Estimated by a model fitted to DFT

crystal; functional; remark; W_sep [J/m²]
Fm-3m Cu(100) on R3m GeTe(11-20); ML-r2SCAN+rVV10; this method failed a lab check: work of separation; 1.6